| Crystal | Symmetry | Method | Remark | Result |
|---|---|---|---|---|
| amorphous Y49Si38Ti13 oxynitride with 23% N | - | an ML model of a learned potential | - | density 4.18 g/cc |
| Nb3Fe3B | P2 | ML-DFT (r2SCAN) | - | resistivity ρ at 300 K 123 micro-ohm cm |
| La5GeAu | P4/mmm | ML-DFT (r2SCAN) | - | formation energy from the elements -0.50 eV atom⁻¹ |
| Ag3CrF6 | R-3c | ML-r2SCAN+U | - | m_h* 9.3 mₑ |
| film of TaTe4 (100) on NbFeSb (100) | - | ML-r2SCAN+rVV10 with HSE06 band edges | this method failed a lab check | φ_Bn 0.48 eV |
| Co3Pd4 | Cmcm | ML-r2SCAN+rVV10 | - | formation energy from the elements 0.01 eV atom⁻¹ |
| Ac3O2F5 | Pnma | ML-DFT (r2SCAN) | - | static dielectric constant 13.2 |
| C12H11Cl2MnN5O | Cc | ML-r2SCAN0 | - | static dielectric constant 4.22 |